In place of calculations or measurements, all entries below give a machine-learned model's estimate of what the named method would yield. Some random noise has been added.

Property: work of adhesion (energy per area to part the interface into relaxed surfaces, leaving the impurity where the energy is lower); system: Cr(110) on N-ended antiperovskite-type Ti3AlN(001) with 12.9 atoms/nm² of Mg trapped beneath the film (remark: this method has passed no lab check, and failed one on pairs that react); estimated r2SCAN+rVV10 value: 1.7 J/m².
Evaluating the binding energy of the added interstitial for the H_i defect attached to a monovacancy with two Te substituted in its first shell in Si (Fd-3m) (remark: all defects neutral) with estimated HSE06 gives 2.3 eV.
For the nearest-neighbour configuration of substitutional P on the As site and P on the As sublattice in zinc-blende GaAs, the estimated HSE06 pairing energy (isolated neutral defects minus neutral pair, positive if bound) is 0.7 eV.
With estimated HSE06, the neutral-pair binding energy (positive when the pair is more stable than its separate neutral parts) for the Cd_Ge substitutional defect and a single Ti atom replacing Ge on neighbouring sites in germanium is 0.4 eV.
